Task: estimate the ML-r2SCAN result for WTi3Sb4 (Pm).
Answer: plasma frequency 2.0 eV